compound; symmetry; method; shear modulus [GPa]
Na6Li2Be2O5; Fm-3m, no. 225; ML-r²SCAN; 27
YZr2Cu; P4mm, no. 99; ML-r²SCAN; 38